# Estimates from a network trained on simulations for materials that may not exist

With ML-r2SCAN meta-GGA, we obtain for Co3Ge5Mo2Tb5 (C2/m, No. 12) a P-wave velocity VP of 4.56 km/s.
With ML-r2SCAN meta-GGA, we obtain for Al2HgK2S8Sc2 (C2/c, No. 15) an energy of zero-point lattice vibrations of 39.7 meV atom⁻¹.
With ML-r2SCAN meta-GGA, we obtain for Ti2PaPtC (P4/mmm) an imaginary part of the interband dielectric function at 1 eV of 31.4.
Calculations on CrO3RuZn (P3m1, No. 156) with ML-r²SCAN+U yield a μ0M of 0.006 T.